Estimated by a model fitted to DFT

compound	method	remark	work of separation W$_{sep}$ [J/m2]
cubic ThO$_2$(110) deposited on tetragonal InGaAs$_2$(001) [zincblende (100)]	ML-estimated r2SCAN+rVV10	-	1.1
TiSi$_2$(111) [Fddd] deposited on cubic PbSe(111)	ML-estimated r2SCAN+rVV10	this method failed a lab check: work of separation	0.7
Ce(111) on N-ended TaN(11−21) (ε-TaN structure)	ML-estimated r2SCAN+rVV10	this method has passed no lab check, and failed one on pairs that react	3.7
Fm-3m Co(100) on R3m KBrO3(11-20)	ML-estimated r2SCAN+rVV10	this method failed a lab check: work of separation	3.8
hexagonal ScTe(10$\bar{1}$1) deposited on face-centered cubic Pd(111)	ML-estimated r2SCAN+rVV10	-	3.7
full-Heusler Co$_2$FeAl(111) deposited on monoclinic Nb$_2$Se(001)	ML-estimated r2SCAN+rVV10	-	2.3
face-centered cubic Rh(111) deposited on hexagonal La(0001)	ML-estimated r2SCAN+rVV10	-	4.4
fcc Cu(110) deposited on orthorhombic AlInN$_2$(100) [wurtzite (11-20)]	ML-estimated r2SCAN+rVV10	this method failed a lab check: work of separation	2.1
cubic ScS(100) deposited on trigonal HfS$_2$(0001)	ML-estimated r2SCAN+rVV10	this method failed a lab check: work of separation	0.7
I41/amd YSi2(101) on Cc Cu2SiS3(010)	ML-estimated r2SCAN+rVV10	this method failed a lab check: work of separation	1.2
Na(110) on a Sc-terminated ScB$_2$(0001) (aluminium diboride type) substrate	ML-estimated r2SCAN+rVV10	this method has passed no lab check, and failed one on pairs that react	1.1
monoclinic TiO(001) deposited on tetragonal CoSn$_2$(101)	ML-estimated r2SCAN+rVV10	-	1.8
tetragonal ZrS(001) deposited on α-Co$_2$Si(001)	ML-estimated r2SCAN+rVV10	-	2.4
hexagonal TaB$_2$(0001) deposited on monoclinic Pd$_7$Se$_2$(10$\bar{1}$)	ML-estimated r2SCAN+rVV10	-	4.6
AgMg(110) on an O-terminated PdCoO$_2$(0001) (delafossite type) substrate	ML-estimated r2SCAN+rVV10	this method has passed no lab check, and failed one on pairs that react	4
Pm-3m YZn(100) on R-3m LiPb(10-11)	ML-estimated r2SCAN+rVV10	-	2.5
cubic YP(100) deposited on cubic TiN(100)	ML-estimated r2SCAN+rVV10	-	1
Fd-3m Lu2Ti2O7(110) on F-43m LiZnP(110)	ML-estimated r2SCAN+rVV10	-	0.7
tetragonal ZrH$_2$(112) deposited on tetragonal TaTe$_4$(100)	ML-estimated r2SCAN+rVV10	-	1.4
Rh(111) on a TaN(11$\bar{2}$0) (ε-TaN structure) substrate	ML-estimated r2SCAN+rVV10	this method has passed no lab check, and failed one on pairs that react	3
body-centered cubic Na(110) deposited on tetragonal Mo$_2$B(211)	ML-estimated r2SCAN+rVV10	-	1.4
Pm-3n W(111) on P6422 TaSi2(0001)	ML-estimated r2SCAN+rVV10	-	5
tetragonal Zr$_2$Si(001) deposited on hexagonal VB$_2$(10$\bar{1}$2)	ML-estimated r2SCAN+rVV10	-	4.4
cubic TaN(100) deposited on orthorhombic Hf$_3$AlN(010)	ML-estimated r2SCAN+rVV10	-	3.5
tetragonal TiAl(101) deposited on matlockite-type NdOCl(001)	ML-estimated r2SCAN+rVV10	this method failed a lab check: work of separation	0.5
cubic ZrN(100) deposited on monoclinic In$_2$Ge$_2$O$_7$(010)	ML-estimated r2SCAN+rVV10	this method failed a lab check: work of separation	2.2
face-centered cubic Pd(110) deposited on orthorhombic CaSnO$_3$(001)	ML-estimated r2SCAN+rVV10	this method failed a lab check: work of separation	1.9
orthorhombic OsP$_2$(010) deposited on cubic NaBr(100)	ML-estimated r2SCAN+rVV10	-	0.3
cubic LaPb$_3$(111) deposited on α-Ti$_2$Se(010)	ML-estimated r2SCAN+rVV10	-	1.9
orthorhombic Y$_3$Ge$_5$(010) deposited on cubic LiI(100)	ML-estimated r2SCAN+rVV10	this method failed a lab check: work of separation	0.5
P-43m Cu3NbSe4(100) on Pnma SrHfO3(101)	ML-estimated r2SCAN+rVV10	-	1
Fm-3m YP(100) on F-43m GaAs(100)	ML-estimated r2SCAN+rVV10	this method failed a lab check: work of separation	1.3